Estimates, from a fitted model

ML-estimated CTE [ppm/K]
K6YMg3H15 = 23.8
Na2Ge2O5 = 12.0
KY(CrO4)2 = 14.7
SI4 = 36.8
europium hafnate (Eu2Hf2O7) = 7.1
Si0.0465Ge0.8835Se2 = 12.0
Os0.5Pt0.5 = 6.4
HfH6N2O10 = 25.3
Cr2WN6 = 6.0
SrYNiO4 = 11.3
Rb2HgCl4 = 35.2
AlVF6 = 16.6
Hf0.034Mo0.7752Re0.0408B2 = 6.2
Ti6PdSiC4 = 9.9
CrO = 8.6
ZrFe2S = 10.5
Co0.5Ni1.5Zn11 = 20.2
VC0.22N0.66 = 8.7
InNiSn = 15.4
Dy2CuO4 = 11.9
Tm4Ge3O12 = 5.0
PbFe(SiO3)2 = 9.9
Lu5Bi11O24 = 10.6
Ti2SeB = 9.3